Estimates, from a fitted model

ML-estimated bulk modulus [GPa]:
GdCu2Rh2C: 154
Sc$_{0.5}$Zr$_{0.4}$F$_{3.5}$ (Pm$\bar{3}$m): 68
Au$_{0.4}$Pd$_{0.6}$Te$_2$: 57
Tb2Ir4O11: 194
V$_2$SnN: 160
Cs$_3$PS$_{13}$W$_3$: 15.6
AlCoHfCr: 154
Nd4Ti2Te10S3: 55
AgAuC4: 57
Ga$_3$P: 58
Ni$_{0.8}$Ge$_{0.2}$ (Ia$\bar{3}$): 195
NdCu3Bi4O12 (Im-3): 113
Ca$_{0.9}$Ba$_{0.1}$Fe$_2$PN: 106
CoCs$_{0.624}$K$_{0.156}$O$_2$: 48.6
Ti$_{0.78}$Zn$_{0.22}$: 107
C$_{0.1}$Ni$_{0.9}$Li$_{1.88}$: 39.9